At the ML-HSE06+SOC level, the junction between In₀.₆₈₇₅Ga₀.₃₁₂₅As₀.₈₁₂₅P₀.₁₈₇₅ and ZnₓCd₁₋ₓSe (x = 0.625), strained to In₀.₁₂₅Al₀.₈₇₅Sb (001) (remark: this method failed a lab check) shows a hole barrier from the first layer into the second of 0.63 eV.
According to ML-HSE06+SOC, the junction between InₓGa₁₋ₓP (x = 0.875) and InAs, strained to AlAs₀.₈₁₂₅Sb₀.₁₈₇₅ (001) (remark: this method failed a lab check) has a hole barrier from the first layer into the second of -0.64 eV.
According to ML-HSE06+SOC, the junction between CdₓMg₁₋ₓSe (x = 0.9375) and ZnSe₁₋ₓTeₓ (x = 0.875), strained to ZnTe (001) (remark: this method failed a lab check) has a hole barrier from the first layer into the second of -0.78 eV.
According to ML-HSE06+SOC, the junction between InP₁₋ₓSbₓ (x = 0.875) and In₀.₄₃₇₅Al₀.₅₆₂₅As₀.₁₂₅Sb₀.₈₇₅, strained to InP₀.₁₂₅Sb₀.₈₇₅ (110) (remark: this method failed a lab check) has a hole barrier from the first layer into the second of 0.13 eV.
According to ML-HSE06+SOC, the junction between In₀.₁₂₅Al₀.₀₆₂₅Ga₀.₈₁₂₅As₀.₇₅Sb₀.₂₅ and In₀.₂₅Al₀.₁₂₅Ga₀.₆₂₅P, strained to GaSb (001) (remark: this method failed a lab check) has a hole barrier from the first layer into the second of 0.37 eV.
According to ML-HSE06+SOC, the junction between Al₀.₁₈₇₅Ga₀.₈₁₂₅As₀.₄₃₇₅P₀.₅₆₂₅ and In₀.₄₃₇₅Ga₀.₅₆₂₅As₀.₉₃₇₅P₀.₀₆₂₅, strained to GaAs (001) (remark: this method failed a lab check) has a hole barrier from the first layer into the second of -0.40 eV.
At the ML-HSE06+SOC level, the junction between Si₁₋ₓGeₓ (x = 0.28125) and Si₁₋ₓGeₓ (x = 0.5), strained to Si (001) (remark: this method failed a lab check) shows a hole barrier from the first layer into the second of -0.22 eV.
According to ML-HSE06+SOC, AlP/In0.25Al0.75As0.75P0.25 on GaAs(001) (remark: this method failed a lab check) has a hole barrier from the first layer into the second of -0.46 eV.
According to ML-HSE06+SOC, the junction between InₓGa₁₋ₓAs (x = 0.9375) and InP₁₋ₓSbₓ (x = 0.3125), strained to InAs (001) (remark: this method failed a lab check) has a hole barrier from the first layer into the second of -0.12 eV.
At the ML-HSE06+SOC level, the junction between In₀.₂₅Ga₀.₇₅As₀.₇₅Sb₀.₂₅ and In₀.₃₇₅Al₀.₃₁₂₅Ga₀.₃₁₂₅As, strained to In₀.₃₁₂₅Ga₀.₆₈₇₅As (001) (remark: this method failed a lab check) shows a hole barrier from the first layer into the second of 0.49 eV.
According to ML-HSE06+SOC, the junction between HgₓMg₁₋ₓSe (x = 0.375) and In₀.₃₇₅Al₀.₆₂₅As₀.₇₅P₀.₂₅, strained to InP (001) (remark: this method failed a lab check) has a hole barrier from the first layer into the second of -0.64 eV.
At the ML-HSE06+SOC level, the junction between InₓAl₁₋ₓN (x = 0.0625) and AlₓGa₁₋ₓN (x = 0.125), strained to AlN (0001) (remark: this method failed a lab check) shows a hole barrier from the first layer into the second of -0.63 eV.